Surrogate-model predictions

When P-4m2 Ga2AsP(100) [zincblende (110)] on R-3 CaPtF6(01-12) is calculated with ML-predicted r²SCAN+rVV10, the work of separation is 0.69 J/m². When ErMg(111) (Pm-3m) on top of HgPo(100) (Fm-3m) is calculated with ML-predicted r²SCAN+rVV10, the work of separation is 2.75 J/m². We ran ML-predicted r²SCAN+rVV10 on GdAlO3(100) (Pnma) on top of PbS(110) (Fm-3m) and found that its work of separation is 0.59 J/m². When V8N(100) (P4_2/mnm) on top of TiSi2(010) (Fddd) is calculated with ML-predicted r²SCAN+rVV10, the work of separation is 4.38 J/m². We ran ML-predicted r²SCAN+rVV10 on R-3m Pt3Te4(0001) on P-3m1 Ac2O3(01-11) (remark: this method failed a lab check: work of separation) and found that its work of separation is 1 J/m². We ran ML-predicted r²SCAN+rVV10 on SiC(110) (F-43m) on top of RuSb2(110) (Pnnm) and found that its work of separation is 2.12 J/m². When the Li(110)–ζ-Fe2N-type Mo2C(101) interface is calculated with ML-predicted r²SCAN+rVV10 (remark: this method has passed no lab check, and failed one on pairs that react), the work of separation is 2.46 J/m². When HfGe2(001) (Cmcm) on top of NiB(110) (Cmcm) is calculated with ML-predicted r²SCAN+rVV10, the work of separation is 2.89 J/m². We ran ML-predicted r²SCAN+rVV10 on Co2Si(001) (Pnma) on top of W(100) (Im-3m) and found that its work of separation is 5.26 J/m². When Be(10-11) (P6_3/mmc) on top of Zr5Si3(10-10) (P6_3/mcm) is calculated with ML-predicted r²SCAN+rVV10, the work of separation is 3.45 J/m². We ran ML-predicted r²SCAN+rVV10 on KMgH3(110) (Pm-3m) on top of ScAlN2(110) (Pmc2_1) [wurtzite (10-10)] and found that its work of separation is 1.12 J/m². We ran ML-predicted r²SCAN+rVV10 on Zr(10-11) (P6_3/mmc) on top of ZnIn2Se4(001) (I-4) (remark: this method failed a lab check: work of separation) and found that its work of separation is 3 J/m². We ran ML-predicted r²SCAN+rVV10 on Fm-3m Co(111) on I4/mmm TaNi2(110) and found that its work of separation is 4.58 J/m². When LaRu2(110) (Fd-3m) on top of K(110) (Im-3m) is calculated with ML-predicted r²SCAN+rVV10, the work of separation is 0.87 J/m². We ran ML-predicted r²SCAN+rVV10 on ScSe(100) (Fm-3m) on top of YIr2(100) (Fd-3m) and found that its work of separation is 2.35 J/m². We ran ML-predicted r²SCAN+rVV10 on the Zr(0001)–lithiophosphate-type Li3PO4(110) interface (remark: this method failed a lab check: a work of adhesion's change between two substrates) and found that its work of separation is 0.92 J/m².